# A fitted model's guesses for known or invented materials (not simulated directly)

With ML-DFT-HSE06, we obtain for the (010) surface of RbMgNb2BiS6 [Cm] (from the bulk band edges) an ionization energy of 4.61 eV.
With ML-DFT-HSE06, we obtain for a (100)-oriented surface of Zn3Al2S6 [C2] (from the bulk band edges) an ionization energy of 7.33 eV.